compound; symmetry; theory; result
ZrIr2Pt; P4/mmm, #123; ML-r2SCAN, from the Fermi surface; mean plasma frequency 5.56 eV
AgSiTe3; P-31m, #162; ML-DFT (r2SCAN); plasma frequency 2.92 eV
Y4In5Ga2; P2/m, #10; ML-DFT (r2SCAN); plasma frequency 3.66 eV
La12TiMn5Al10Ga9; P4/nmm, #129; ML-DFT (r2SCAN); plasma frequency 1.65 eV
Sc6SbSe5; C2/m, #12; ML-r2SCAN+rVV10; plasma frequency 4.01 eV
ZrNi2Ge2; P4/nmm, #129; ML-DFT (r2SCAN); plasma frequency 3.98 eV
Sr11LaBi2P10; C2/m; ML-r2SCAN+rVV10; plasma frequency 1.13 eV
VRhIr2Pt2; C2/m, #12; ML-DFT (r2SCAN); plasma frequency 4.80 eV
NiMnSe2; P-4m2, #115; ML-r2SCAN+rVV10; plasma frequency 2.28 eV
Sr3Zr2Rh3; P4_12_12, #92; ML-DFT (r2SCAN); plasma frequency 2.19 eV
TaTePd2PtAu; P-43m; ML-r2SCAN+rVV10; plasma frequency 2.22 eV
La2Ti9Ga21Pt6; C2/m; ML-DFT (r2SCAN); plasma frequency 2.09 eV
Sc4SiPtTe2; P2/m, #10; ML-DFT (r2SCAN); plasma frequency 2.66 eV
Pa3Tc2RuCu3; P-62m, #189; ML-r2SCAN, from the Fermi surface; mean plasma frequency 2.91 eV
Zr6In3RuPt10; I4/mmm, #139; ML-DFT (r2SCAN); plasma frequency 3.51 eV
La3Zn; Imm2, #44; ML-DFT (r2SCAN); plasma frequency 2.96 eV
La6Ge2Sb3F; C2/m, #12; ML-r2SCAN+rVV10; plasma frequency 1.20 eV
Mg4Mn12AlNi; P4_2/mnm, #136; ML-DFT (r2SCAN); plasma frequency 1.82 eV
Hf2V2Rh; P312, #149; ML-DFT (r2SCAN); plasma frequency 1.92 eV
K6Cr4Co4Si11; Amm2, #38; ML-DFT (r2SCAN); plasma frequency 1.23 eV
BaRu2CuGa4; Pmmm; ML-DFT (r2SCAN); plasma frequency 3.71 eV
YFeGe; Pnma; ML-DFT (r2SCAN); plasma frequency 1.59 eV
La2Hf2N5; P4/mmm, #123; ML-DFT (r2SCAN); plasma frequency 2.65 eV
Co2RuSi2; P4/mbm, #127; ML-DFT (r2SCAN); plasma frequency 3.51 eV
TaNb2Zn; P4mm, #99; ML-DFT (r2SCAN); plasma frequency 5.11 eV
Ti6Cu10RuPt3; P2_1/m, #11; ML-DFT (r2SCAN); plasma frequency 2.41 eV
Cu3Zn4; P6_3/m, #176; ML-DFT (r2SCAN); plasma frequency 8.18 eV
CaScMgAl; F-43m; ML-DFT (r2SCAN); plasma frequency 3.30 eV
Sr3AuZn; Cmcm, #63; ML-DFT (r2SCAN); plasma frequency 3.40 eV
La3CuO; P4_332, #212; ML-r2SCAN+rVV10; plasma frequency 2.04 eV
MnFe3BAs2; P4_2/m, #84; ML-DFT (r2SCAN); plasma frequency 1.88 eV
YIr2Ga5; Immm, #71; ML-DFT (r2SCAN); plasma frequency 4.77 eV